ML-hybrid DFT (HSE06) predicts that Al₂₆BP₂₇ in F4̄3m, No. 216 has a high-frequency dielectric constant of 7.21.

ML-DFT (r2SCAN) gives a neutral palladium vacancy in PdPtCa₂ in P2₁/m, No. 11 (Pd-rich) a ΔE_f of 1.14 eV.

ML-DFT (r2SCAN) predicts that the interface between ScAl₃ and SiGe(001) has an interface energy E_int of 0.81 J/m².

ML-r²SCAN with HSE06 band edges predicts that AuSn on GaAs(001) (remark: this method failed a lab check) has an n-type Schottky barrier height of 0.74 eV.

ML-r²SCAN and r²SCAN+rVV10 gives CuRb₅P₂ in R3̄m, No. 166 a total (electronic + ionic) dielectric constant of 12.1.

ML-DFT (r2SCAN) predicts that Sc₃SbO₇ in P1̄, No. 2 has a hole eff. mass of 2.60 m_0.

ML-hybrid DFT (HSE06) predicts that VLaO₃ in Imma, No. 74 has an estimated energy gap of 2.51 eV.

ML-DFT (r2SCAN) gives a-Fe₀.₅Co₀.₃₆Ni₀.₀₉P₀.₀₅ (remark: a learned potential made the glass) a gravimetric density of 8.04 g/cm³.

ML-r²SCAN+rVV10 with HSE06 band edges gives a tellurium interstitial in Li₂Ni₂Te₂Pb₂Se₃ in P312, No. 149 (remark: further charges may be stable) a (1+/0) level relative to the valence band maximum of 0.43 eV.

ML-DFT (r2SCAN) gives CuZrK₂AsSe₅ in R3̄m, No. 166 a conduction-band effective mass of 0.43 m_0.

ML-r²SCAN+rVV10 with HSE06 band edges predicts that Fddd TiGe2(010) on F-43m CdTe(111)B (remark: this method failed a lab check) has an n-type Schottky barrier height of 0.49 eV.

ML-HSE06 with spin–orbit coupling gives the InAlAs (In content 81.25%)/InAlAs (In content 25%) interface on a (001) In₀.₂₅Al₀.₇₅As₀.₂₅Sb₀.₇₅ substrate (remark: this method failed a lab check) an electron barrier from the first layer into the second layer of 0.68 eV.

ML-r²SCAN+rVV10 with HSE06 band edges predicts that Cu on Sn's site in Cu2BeSnS4 in I-4 (remark: further charges may be stable) has a (1+/0) level relative to the valence band maximum of 0.31 eV.

ML-r²SCAN+rVV10 predicts that CdPbK₂Se₄(110) in I4̄2m, No. 121 has a surface energy γ of 0.36 J/m².

ML-hybrid DFT (HSE06) gives BaZnOS in Cmcm a high-frequency dielectric constant of 4.58.

ML-r²SCAN+U gives FeRh2BO6 in R3 (at 300 K) a monoisotopic lattice thermal conductivity of 23.3 W/(m·K).

ML-DFT (r2SCAN) gives non-crystalline In₀.₆₂Zn₀.₁₈Sn₀.₁₅Ga₀.₀₅O₁.₄₈ (remark: a learned potential made the glass) a static dielectric constant ε_0 of 15.5.

ML-r²SCAN+rVV10 predicts that Sc(0001)/single-layer MoSSe (S side down) has an unrelaxed work of separation W_sep of 3.03 J/m².

ML-r²SCAN+rVV10 gives Ga3GeCl6F7 in Cm a B_0 of 18.8 GPa.

ML-r²SCAN+rVV10 with HSE06 band edges predicts that TaSb₂(001) on a RuSb₂(101) substrate (remark: this method failed a lab check) has an n-type Schottky barrier height of 0.31 eV.

an ML model of a dielectric-dependent hybrid with spin–orbit coupling gives KTa0.5Sb0.5O3/Sr0.5Pb0.5TiO3 on BaTiO3(001) (remark: this method failed a lab check) an electron barrier from the first layer into the second layer of -0.93 eV.

ML-DFT (r2SCAN) predicts that crystalline RuTi on amorphous HfSiO4 (remark: a learned potential made the glass) has an unrelaxed work of separation of 2.70 J/m².

ML-DFT (r2SCAN) predicts that non-crystalline Al₀.₅₈La₀.₂₄Si₀.₁₈O₁.₅₉ (remark: a learned potential made the glass) has a formation energy of -3.26 eV per atom.

ML-DFT (r2SCAN) gives Cd8Zn8OSe7S8 in P1 (remark: without LO-TO splitting) a top zone-centre optical mode of 369 cm-1.

ML-DFT (r2SCAN) predicts that MnCo2Rh3 in P3m1 has an estimated energy gap of 0.00 eV.

ML-DFT (r2SCAN) predicts that an isolated H solute atom in fcc Zn has an enthalpy of dissolution of the solute from its elemental form of 0.79 eV.

ML-r²SCAN+rVV10 predicts that a neutral tellurium vacancy in Li₂GeTe₃ in Imm2, No. 44 (Te-rich) has a ΔE_f of 0.94 eV.

ML-hybrid DFT (HSE06) predicts that Li on Zn's site in SrZn2(AsO4)2 in P21/c (remark: further charges may be stable) has a (0/1-) level relative to the valence band maximum of 1.02 eV.

ML-DFT (r2SCAN) gives Ag2HPO4 in P3112 a conduction-band effective mass of 0.52 m_0.

ML-r²SCAN+rVV10 predicts that CrSSe in P3m1, No. 156 has a B_0 of 46.2 GPa.

ML-DFT (r2SCAN) predicts that Ba₂Ca₂Al₂Ag₄B₄W₅ in Cm, No. 8 has an electron-phonon resistivity at 300 K of 51 micro-ohm cm.

ML-r²SCAN+rVV10 predicts that SnSbTe₂I in P321, No. 150 has a formation energy per atom of -0.26 eV per atom.